Machine-learning estimates, not calculations

crystal & functional & remark & work of separation [J/m²] \\
\hline
Fm$\bar{3}$m Cu(111)/Fm$\bar{3}$m ZrB$_{12}$(111) junction & ML-estimated r²SCAN+rVV10 & - & 4.3 \\
Fm$\bar{3}$m YSb(100)/Fm$\bar{3}$m TiN(100) junction & ML-estimated r²SCAN+rVV10 & - & 0.95 \\
Pnma Cr$_{3}$C(001)/Pm$\bar{3}$m YAg(100) junction & ML-estimated r²SCAN+rVV10 & - & 3.58 \\
P4/mbm V$_{3}$B$_{2}$(100)/Fd$\bar{3}$m ZnGa$_{2}$O$_{4}$(100) junction & ML-estimated r²SCAN+rVV10 & this method failed a lab check: work of separation & 4.11 \\
Pm-3n Nb3Au(100) on P63/mmc Tl(10-10) & ML-estimated r²SCAN+rVV10 & - & 1.96 \\
P2$_{1}$/c Co$_{2}$Al$_{9}$(101)/P2$_{1}$/m V$_{2}$O$_{5}$(001) junction & ML-estimated r²SCAN+rVV10 & this method failed a lab check: work of separation & 2.84 \\
P-3m1 PtTe2(0001) on Pm-3m LaB6(111) & ML-estimated r²SCAN+rVV10 & - & 0.66 \\
P-3m1 CaZn2P2(0001) on P-3m1 MgBe2N2(0001) & ML-estimated r²SCAN+rVV10 & - & 0.57 \\